Approximate values: calculated results with some random noise added.

The short answer is that the approximate r2SCAN meta-GGA (+/0) donor level above the valence band for Ti on Mg's site next to interstitial H in MgO (Fm-3m) is about 3.70 eV.
For reference, the approximate r2SCAN+rVV10 with HSE06 band edges Schottky barrier height for electrons for monolayer tin selenide supported on vanadium diselenide (remark: this method failed a lab check: a barrier's change between two contacts, against spectra) is 1.3 eV.
For the conduction band offset ΔE_c (positive if lower in the substrate) for Fm-3m PbS(100) on Fd-3m Si(100), the approximate r2SCAN+rVV10 with HSE06 band edges value is -0.7 eV.
Approximate HSE06+SOC | AlAsSb (Sb content 93.75%)/Al0.625Ga0.375As0.125Sb0.875 (substrate: GaSb(001)) | valence band offset ΔE_v (positive if lower in the second layer) | about -0.14 eV
With approximate r2SCAN (Ansatz, on a learned potential's structure, coarse mesh), the ΔE_seg per defect for a Σ13(510) grain boundary in Mo with its roomy atom taken out and its tight atom taken out is -3.6 eV.
The approximate PBE0 functional places the (2+/+) double donor level above the valence band for Cu_{i}–Si_{Hf} in baddeleyite-type hafnia at about 2.87 eV.
Method: approximate r2SCAN+rVV10 with HSE06 band edges; property: conduction band offset ΔE_c (positive if lower in the bottom layer); structure: a bilayer with ZrSeS on top of molybdenum ditelluride; value: -0.98 eV.
For Na as an interstitial at the interface of GaP on Si(001) (1.69×10¹⁴ per cm²), the impurity energy at the interface relative to the Si interior expected from approximate r2SCAN meta-GGA is 0.02 eV.
For VAu2 on top of 4H-SiC (000-1) (remark: this method failed its lab check), the approximate r2SCAN with HSE06 band edges Schottky barrier height for electrons is about 0.74 eV.
In the approximate r2SCAN+rVV10 description of P63/mmc Cd(10-10) on I-42d ZnGeP2(101) (remark: this method failed a lab check: work of separation), the ideal work of separation (W_sep) is about 0.82 J m⁻².
For the O-doped W Σ7(123) grain boundary (interstitial site 1), approximate LDA (VASP, on a learned potential's structure) gives the ΔE_seg per defect as -2.80 eV.
Going by approximate r2SCAN meta-GGA, the lowest energy found at a separation of 3.43 Å relative to the nearest-neighbor pair (charge state 0) for Ge on Al's site next to N on O's site in alpha-Al2O3 (R-3c) should be 1.15 eV.
